# Neural-network predictions for real and hypothetical materials (not calculations)

ML-r²SCAN run on Zn12GaFe2Au12 (P2/c, #13) finished: plasma frequency = 4.98 eV
ML-r²SCAN run on La4Zr6Ga45Cu5 (P4/mmm) finished: plasma frequency = 3.57 eV
ML-r²SCAN run on V4Si (P-4m2) finished: plasma frequency = 2.35 eV
ML-r²SCAN, from the Fermi surface run on K3FeCu8Se8 (P4, #75) finished: mean plasma frequency = 1.02 eV
ML-r²SCAN run on AlCr2Si4Ir (P3m1) finished: plasma frequency = 2.75 eV
ML-r²SCAN run on Sr8Ca8MgSn8Au8 (P4/mmm, #123) finished: plasma frequency = 3.02 eV
ML-r²SCAN run on ZrSrNi2 (Amm2, #38) finished: plasma frequency = 3.53 eV
ML-r²SCAN run on HfScTa3Ge4 (P63/mmc) finished: plasma frequency = 2.45 eV
ML-r²SCAN run on Y3Zn6Si3Ag6Ir (Fmmm, #69) finished: plasma frequency = 3.67 eV
ML-r²SCAN run on HfMgGe (Pnma, #62) finished: plasma frequency = 2.55 eV
ML-r²SCAN run on Ba2MnPt4Sb3 (P-4m2, #115) finished: plasma frequency = 3.06 eV
ML-r²SCAN run on Nb3Al16SiPd20 (R3m) finished: plasma frequency = 3.33 eV
ML-r²SCAN run on Ba3AgAl (P21/m) finished: plasma frequency = 1.63 eV
ML-r²SCAN run on Mg2CuAl3 (P6_3/mmc, #194) finished: plasma frequency = 5.71 eV
ML-r²SCAN run on LaMg3Pd (P2_1/m, #11) finished: plasma frequency = 3.22 eV
ML-r²SCAN run on Ba4In7Ga7Sn2 (P63mc) finished: plasma frequency = 2.47 eV
ML-r²SCAN run on Sc5Ti15Zn8Sb4 (Pm, #6) finished: plasma frequency = 1.40 eV
ML-r²SCAN run on Co4Tc3MoRu8 (P4/mmm) finished: plasma frequency = 4.54 eV
ML-r²SCAN run on SrYMg2Zn2Ni8Sn2 (I4mm, #107) finished: plasma frequency = 3.68 eV
ML-r²SCAN run on MgCuNi2N (Pm-3m) finished: plasma frequency = 3.55 eV
ML-r²SCAN run on Ca3Pt8Bi (R3m) finished: plasma frequency = 3.29 eV
ML-r²SCAN run on CeCo2Al3 (P-31m, #162) finished: plasma frequency = 2.35 eV
ML-r²SCAN run on PdSn5As4 (I4/mmm, #139) finished: plasma frequency = 6.71 eV
ML-r²SCAN run on CaTa (I4/mmm, #139) finished: plasma energy ħω_p (r2SCAN) = 3.35 eV
ML-r²SCAN run on HfAlMnAu (F-43m, #216) finished: plasma frequency = 4.21 eV
ML-r²SCAN run on La2PdPt (P6_3/mmc, #194) finished: plasma frequency = 3.84 eV
ML-r²SCAN+rVV10 run on MnNb2S6 (C2/m, #12) finished: plasma frequency = 1.68 eV
ML-r²SCAN run on MnFeZn (P4/nmm, #129) finished: plasma frequency = 4.34 eV
ML-r²SCAN run on SrCaAl4 (P-3m1) finished: plasma frequency = 4.19 eV
ML-r²SCAN+rVV10 run on Y6VSb2 (P-62m, #189) finished: plasma frequency = 1.43 eV
ML-r²SCAN run on Sr4Pd2Al3 (C2/m, #12) finished: plasma frequency = 2.98 eV
ML-r²SCAN run on Co6Si2C (R3m, #160) finished: plasma frequency = 2.07 eV